Estimates from a network trained on simulations for real and hypothetical materials (not calculations).

Crystal, Symmetry, Method, Result
HfZrSbAs, P-6m2, ML-DFT-r2SCAN, interband ε2 (2 eV) 16
Li4Ge3O8, R-3m, ML-DFT-r2SCAN, estimated least direct gap with spin-orbit coupling 4.1 eV
GaAs0.375Sb0.625/Al0.3125Ga0.6875As0.4375Sb0.5625 heterojunction on InP(001), -, ML-HSE06+SOC, estimated second layer's gap 1.1 eV
Ti30SrIn4Bi18N, P31m, ML-DFT-PBEsol, density 8.9 g/cm³
Ba-Sr-Ca-Ag compound BaSr3Ca3Ag4, P4mm, ML-DFT-r2SCAN, interband ε2 (3 eV) 3.5
Fr9Y3Si12O32F2, P-1, ML-DFT-r2SCAN, r2SCAN gap without the coupling 4.9 eV
Y4Sb2S9, P21/m, ML-r2SCAN+rVV10, cohesive energy 5.1 eV/atom
cadmium metasilicate, Pba2, ML-r2SCAN+U, elastic constant (C66) 40 GPa
ZnIrSe4 (zinc iridium selenide), I4/mcm, ML-DFT-r2SCAN, permittivity at 633 nm (ε1) 8
Zr-Cu-Pd compound Zr3Cu4Pd2, Cm, ML-DFT-r2SCAN, widest phonon gap 1 cm-1
Ce3Cr5PbS14, C2/m, ML-DFT-r2SCAN, zero point energy 39 meV/atom
NdIrO (neodymium iridium oxide), P-62m, ML-DFT-r2SCAN, resistivity times mean free path along best axis 19 ×10⁻¹⁶ Ω m²